Estimated by a model fitted to DFT

We ran ML-predicted HSE06 on interstitial Ni immediately neighbouring the B-on-Be substitution in bromellite (BeO) and found that its Fermi-level-dependent binding energy at the conduction band's bottom is 0.46 eV. We ran estimated HSE06 on Br in place of one O atom paired with an Y_Hf substitution in monoclinic HfO2 and found that its binding energy with pair and constituents neutral is 5.29 eV. We ran surrogate DFT-HSE06 on vanadium at an interstitial site adjacent to a Mn-on-Ga substitution in gallium mononitride and found that its binding energy (positive if they attract) (Mn_Ga(0) + vanadium_i(+3) → Mn_Ga–vanadium_i(+3)) is 0.64 eV. We ran estimated HSE06 on Be occupying one Si site and Fe on the Si sublattice side by side in zircon-type HfSiO4 and found that its binding energy (positive if they attract) (Be_Si(0) + Fe_Si(0) → Be_Si–Fe_Si(0)) is 0.94 eV. When the Na_Si-V_Si pair in zircon, ZrSiO4 is calculated with estimated HSE06, the pair binding energy at total charge -2 is 1.92 eV. We ran ML-HSE06 on a P_Ga substitution paired with a C atom at an interstitial site in CuAu-I ordered InGaAs2 (an ordered alloy) and found that its pair binding energy at total charge 0 is 1.25 eV. We ran estimated HSE06 on an extra Li atom between lattice sites next to substitutional Sr on the Al site in rhombohedral LaAlO3 and found that its complex binding energy with E_F at the valence band's top is -0.16 eV. We ran ML-predicted HSE06 on N on As's site next to Ta on Ga's site in zinc-blende GaAs and found that its binding energy (positive if they attract) (between neutral defects) is 0.5 eV. When an In_Zn substitution paired with Mo replacing a Zn atom in zinc-blende ZnSe is calculated with surrogate HSE06, the energy gain upon In_Zn(+1) + Mo_Zn(-1) → In_Zn–Mo_Zn(0) is 0.43 eV. When one Ca atom in place of a host Ga atom with substitutional Te on the Sb site as its nearest neighbour in zinc-blende GaSb (F-43m) is calculated with surrogate HSE06, the binding energy (positive if they attract) (Ca_Ga(-1) + Te_Sb(+1) → Ca_Ga–Te_Sb(0)) is 0.55 eV. When a complex of gallium substituting for silicon and tellurium replacing a silicon atom in 4H-SiC (P63mc) is calculated with ML-predicted HSE06, the energy lowering upon pairing, Ga_Si(-1) + Te_Si(0) → Ga_Si–Te_Si(-1) is 0.13 eV. When a nearest-neighbor pair of a H interstitial and Be replacing a La atom in hexagonal La2O3 is calculated with surrogate HSE06, the pair binding energy (Be_La(-1) + H_i(-1) → Be_La–H_i(-2)) is 0.36 eV. When S on O's site next to interstitial F in bixbyite In2O3 is calculated with estimated HSE06, the Fermi-level-dependent binding energy at the host's own trapped hole's level is 1.41 eV. We ran ML-predicted HSE06 on Be occupying one Al site and substitutional P on the N site side by side in wurtzite AlN and found that its reaction energy gain for Be_Al(0) + P_N(+2) → Be_Al–P_N(+2) is 2.26 eV. When the Ag_Al substitutional defect next to Ca substituting for Al in alpha-Al2O3 (R-3c) is calculated with ML-HSE06, the binding energy of the complex formed via Ag_Al(-2) + Ca_Al(-1) → Ag_Al–Ca_Al(-3) is -0.68 eV. When a complex of boron in place of one gallium atom and a K_Ga substitution in crystalline InGaZnO4, with Ga and Zn ordered in rows is calculated with ML-HSE06, the binding energy when E_F lies at the conduction band's bottom is 0.65 eV. When a complex of chlorine substituting for sulfur and an extra, interstitial copper atom in 2H-WS2 (P63/mmc) is calculated with ML-predicted HSE06, the charge-neutral pair binding energy is 0.6 eV. We ran ML-HSE06 on the Ba_Si-Ge_Si pair in β-Si3N4 and found that its binding energy (attraction positive) for Ba_Si(+1) + Ge_Si(0) → Ba_Si–Ge_Si(+1) is 0.28 eV. When an As_Ge substitution paired with Ga on the O site in rutile GeO2 (P42/mnm) is calculated with estimated HSE06, the energy gain upon As_Ge(+1) + Ga_O(+1) → As_Ge–Ga_O(+2) is 0.41 eV. We ran ML-estimated HSE06 on Nb on Ga's site next to interstitial H in 3C-GaP and found that its binding energy in the neutral charge state is 1.29 eV. When the B_Al-Ti_Al complex in zinc-blende AlAs (F-43m) is calculated with surrogate HSE06, the binding energy (positive if they attract) (B_Al(0) + Ti_Al(+1) → B_Al–Ti_Al(+1)) is 0.02 eV. We ran ML-predicted HSE06 on the Sc_C-Cr_i complex in C (Fd-3m) and found that its binding energy (positive if they attract) (between neutral defects) is 4.99 eV. We ran estimated HSE06 on N substituting for O next to Zn on the Si site in orthorhombic Si2N2O and found that its pair binding energy (N_O(+1) + Zn_Si(0) → N_O–Zn_Si(+1)) is 2.41 eV. We ran estimated HSE06 on a complex of B replacing a Sn atom and substitutional F on the O sublattice in α-SnO (P4/nmm) and found that its neutral binding energy is 0.75 eV.